compound  method  remark  formation energy [eV atom⁻¹]
amorphous Sb83Zr17 oxide  ML-r2SCAN+rVV10  a learned potential made the glass  -1.78
amorphous Sb23As5Se72  ML-r2SCAN+rVV10  a learned potential made the glass  -0.07
amorphous 67.5B2O3-24.6SiO2-7.9Sc2O3 (mol%)  ML-r2SCAN+rVV10  a learned potential made the glass  -2.71
amorphous Si77La12B11 oxide  ML-r2SCAN+rVV10  a learned potential made the glass  -3.02